{"compound": "a-SiAsSbS (atomic ratio Si:As:Sb:S = 4:33:17:46)", "method": "ML-r²SCAN+D3", "remark": "a learned potential made the glass", "formation energy [eV/atom]": -0.13}
{"compound": "amorphous Al42Ta25Mg25Se8 oxide", "method": "ML-r2SCAN meta-GGA", "remark": "a learned potential made the glass", "formation energy [eV/atom]": -2.94}